Estimated by a model fitted to DFT

ML-r²SCAN+rVV10 run on P42/mnm MoO2(101) on Pnma YFeO3(001) (remark: this method failed a lab check: work of separation) finished: ideal work of separation (W_sep) = 1.9 J m-2
ML-r²SCAN+rVV10 run on P63/mmc Na3P(0001) on a P63/mmc WS2(0001) substrate finished: ideal work of separation (W_sep) = 0.5 J m-2
ML-r²SCAN+rVV10 run on I4/mmm TiAl3(001) on a P-43m Cu3NbS4(100) substrate (remark: this method failed a lab check: work of separation) finished: ideal work of separation (W_sep) = 1.8 J m-2
ML-r²SCAN+rVV10 run on Fm-3m Co2MnSn(100) on a Fm-3m LaS(100) substrate finished: ideal work of separation (W_sep) = 2.5 J m-2
ML-r²SCAN+rVV10 run on R-3m Sb(0001) on an I4/mcm Ta2Ni(110) substrate finished: ideal work of separation (W_sep) = 3 J m-2
ML-r²SCAN+rVV10 run on Fm-3m TaN(100) on I-4 Cu2ZnSnSe4(001) (remark: this method failed a lab check: work of separation) finished: ideal work of separation (W_sep) = 1.7 J m-2
ML-r²SCAN+rVV10 run on Fm-3m VH2(111) on a Pm-3m AuZn(111) substrate finished: ideal work of separation (W_sep) = 1.7 J m-2
ML-r²SCAN+rVV10 run on Pnma Cr3C(001) on an I41/a HfGeO4(001) substrate (remark: this method failed a lab check: work of separation) finished: ideal work of separation (W_sep) = 2.7 J m-2
ML-r²SCAN+rVV10 run on Rh(111) coating on Al2SiO5(101) (remark: this method failed a lab check: a work of adhesion's change between two substrates) finished: separation work = 1 J m-2
ML-r²SCAN+rVV10 run on Fm-3m Cs2SnCl6(100) on Fd-3m La2Sn2O7(100) finished: ideal work of separation (W_sep) = 0.6 J m-2
ML-r²SCAN+rVV10 run on P-3m1 PtSe2(0001) on a Fm-3m GdSb(100) substrate finished: ideal work of separation (W_sep) = 1.2 J m-2
ML-r²SCAN+rVV10 run on Ti(0001) coating on Y-terminated YB2(11−21) (remark: this method has passed no lab check, and failed one on pairs that react) finished: separation work = 2.6 J m-2
ML-r²SCAN+rVV10 run on Cd(0001) coating on YOF(0001) (remark: this method failed a lab check: a work of adhesion's change between two substrates) finished: separation work = 0.4 J m-2
ML-r²SCAN+rVV10 run on F-43m AlAs(110) on an I-42d ZnSnAs2(110) substrate finished: ideal work of separation (W_sep) = 1.7 J m-2
ML-r²SCAN+rVV10 run on Pm-3m BaNbO3(100) on a Pmn21 Te2SO7(010) substrate (remark: this method failed a lab check: work of separation) finished: ideal work of separation (W_sep) = 1 J m-2
ML-r²SCAN+rVV10 run on P21/m TaSe3(001) on a Fm-3m SrF2(111) substrate (remark: this method failed a lab check: work of separation) finished: ideal work of separation (W_sep) = 0.2 J m-2